Neither calculated nor measured, every value below is a machine-learned model's estimate of what the named method would find. Some random noise has been added.

System: the Ni_i defect at an interface site in the amorphous La2O3/Si(001) stack (remark: an idealized interface; a learned potential made the glass); functional: ML-r2SCAN; bulk-to-interface transfer energy (dopant energy at the best interface site minus that in the semiconductor): -0.1 eV.
The value we adopt for the ML-r2SCAN segregation energy per dopant atom of interstitial Sc at the junction of Zr5Ge3 (Mn5Si3 type) and Si(111) (remark: an idealized interface) is -2.6 eV.
In ML-r2SCAN, the interface segregation energy (referenced to the dopant inside the semiconductor, negative if the best interface site attracts it) associated with one vanadium atom in an interstitial position at the boundary between Ge(111) and a film of Ag (fcc) (remark: an idealized interface) is about -1.7 eV.
We report the ML-r2SCAN segregation energy per atom (most stable interface position minus a position inside the semiconductor) for the amorphous B0.9Hf0.1O1.55/Si(001) heterointerface hosting the Pd_i defect (remark: an idealized interface; a learned potential made the glass) as about -0.3 eV.
Q: What is the ML-r2SCAN interfacial dopant segregation energy for a substitutional P atom placed at the Ca5Ge3 (relaxed from COD 1525750)-on-Ge(001) interface (remark: an idealized interface)? A: -2.0 eV.
For a system consisting of interstitial Cl at the interface of Si(001) with an overlayer of V3Ge (remark: an idealized interface), the ML-r2SCAN interfacial dopant segregation energy is -0.4 eV.
Property: interface segregation energy; system: the amorphous Ga0.7La0.3O1.5/Si(001) heterointerface hosting the P-on-Si substitution (remark: an idealized interface; a learned potential made the glass); ML-r2SCAN value: -0.8 eV.
Based on ML-r2SCAN, the interface segregation energy (lowest-energy interface site minus semiconductor bulk site) for one Zr atom in an interstitial position sitting between the Pb film and the Si(111) surface (remark: an idealized interface) is estimated at -1.9 eV.
For the interfacial dopant segregation energy of a single Ti interstitial located at the Si(110)/ErSb (rock salt) boundary (remark: an idealized interface), ML-r2SCAN yields about -1.8 eV.
For one Sc atom in an interstitial position at the Si(001) face beneath a layer of Gd (remark: an idealized interface), we find the ML-r2SCAN bulk-to-interface segregation energy to be about -1.12 eV.
The ML-r2SCAN number for the segregation energy per atom (most stable interface position minus a position inside the semiconductor) of amorphous Al2Ti2O7 on Si(001) with one vanadium atom in an interstitial position at the interface (remark: an idealized interface; a learned potential made the glass) is about -0.5 eV.
The ML-r2SCAN data give the energy of segregation (dopant at the optimal interface site minus dopant in the semiconductor) for the Ge-on-Si substitution where YGa6 (relaxed from COD 1523759) meets Si(111) (remark: an idealized interface) as about -0.1 eV.
